Estimates, from a fitted model

Table. ML-estimated thermal conductivity λ [W/(m K)].
Si<sub>0.7</sub>Sn<sub>0.3</sub> = 25.3
Sr2MoO5 = 1.86
Mg<sub>0.6</sub>Tm<sub>0.001</sub>Mo<sub>1.399</sub>O<sub>4</sub> = 4.91
NaAg<sub>9</sub>S<sub>5</sub> = 0.291
AlAs<sub>0.3</sub>Sb<sub>0.7</sub> = 20.2
Cr<sub>2</sub>PtSe<sub>4</sub> = 1.84
SmTi<sub>4</sub>P<sub>12</sub> = 5.1
VSnFe = 7.1
Ca<sub>1.004</sub>Mg<sub>0.982</sub>Fe<sub>0.0108</sub>Rh<sub>0.0002</sub>Mn<sub>0.003</sub>C<sub>2</sub>O<sub>6</sub> = 5.7
CrFe<sub>2</sub>In = 8.8
YbSbSe2O = 1.04
FeTe<sub>4</sub>SnTl<sub>2</sub> = 0.54
BeGa<sub>1.96</sub>Cr<sub>0.04</sub>O<sub>4</sub> = 10.8
Mg<sub>2</sub>Ge<sub>0.7</sub>Si<sub>0.3</sub> = 3.88
H<sub>2</sub>ZnGe<sub>2</sub>S<sub>6</sub> = 1.79
CuCo<sub>0.22</sub>Sn<sub>1.78</sub>O<sub>4</sub> (Fd-3m) = 4.54
CrAs<sub>2</sub> = 6.4
ScBr3 = 1.70
Al<sub>2</sub>GeMgSe<sub>6</sub> = 1.28
NbAs<sub>0.4</sub>P<sub>0.6</sub> (I4<sub>1</sub>md) = 13.5
O<sub>3</sub>Sn<sub>5</sub>As<sub>6</sub> = 2.39
Cd2HgIBr5 = 0.457
VHO<sub>2</sub> = 8.2
Cd<sub>0.4</sub>Hg<sub>0.6</sub>Br<sub>2</sub> = 0.496